At the ML-r²SCAN+rVV10 level, amorphous La67B13Zr11Al9 oxide (remark: a learned potential made the glass) shows an E_form of -3.57 eV per atom.
According to ML-r²SCAN+rVV10, melt-quenched amorphous Ti0.53In0.47O1.765 (remark: a learned potential made the glass) has an E_form of -2.71 eV per atom.
At the ML-r²SCAN+rVV10 level, melt-quenched amorphous In0.61Ga0.3Zn0.09O1.46 (remark: a learned potential made the glass) shows an E_form of -1.83 eV per atom.
At the ML-r²SCAN+rVV10 level, amorphous Zn72Sn21Al7 oxide (remark: a learned potential made the glass) shows an E_form of -1.74 eV per atom.
At the ML-r²SCAN+rVV10 level, amorphous Y82Al18 oxide (remark: a learned potential made the glass) shows an E_form of -3.73 eV per atom.
At the ML-r²SCAN+rVV10 level, melt-quenched amorphous Lu0.31As0.31Te0.2Se0.18 (remark: a learned potential made the glass) shows an E_form of -0.98 eV per atom.
At the ML-r²SCAN+rVV10 level, melt-quenched amorphous silicon calcium yttrium oxynitride (Ca/(Si+Ca+Y) = 0.32, Y/(Si+Ca+Y) = 0.18, N/(N+O) = 0.22) (remark: a learned potential made the glass) shows an E_form of -2.87 eV per atom.
At the ML-r²SCAN+rVV10 level, melt-quenched amorphous Ti0.84La0.16O1.92 (remark: a learned potential made the glass) shows an E_form of -3.42 eV per atom.